Estimates, from a fitted model

Columns: ML-estimated total thermal conductivity [W/(m K)]; ML-estimated volume per atom [Å³ per atom]
Ba4YB3O10 (Cm) 1.64 15.21
Ge0.8Sn0.2 7.9 24.6
TlBSi1.92Ge0.08O6 1.91 13.31
EuSbPdO6 (P312) 5.7 12.89
Bi0.86Sb1.14Te3 1.20 32.5
VFePb 5.4 17.03
Cu3VTe3.3Se0.7 2.12 24.4
RuBi2 3.87 23.9
BeAlSb 29.5 19.63
CuSbSeCl2 (Cmcm) 0.88 23.1
Ge2H6S 4.39 14.78
Zn0.672Cu0.168Be0.04Mg0.12Se 2.46 22.2
La2Eu3As4 1.89 29.0
Zn3Fe4O7 4.53 10.71
Zr0.73Ti0.27CoSb (F-43m) 11.9 18.15
Ca4Zr3S10 (Fmmm) 1.67 22.7